Estimates from a network trained on simulations for known or invented materials.

crystal  symmetry  system  theory  remark  result
In0.3125Al0.3125Ga0.375P/AlAs0.8125P0.1875 on GaAs(001)  -  -  ML-HSE06 + SOC  this method failed a lab check  hole barrier from the first layer into the second layer 0.0 eV
RuGe  Pm-3m  (110) surface  ML-r2SCAN+rVV10  -  WF 4.9 eV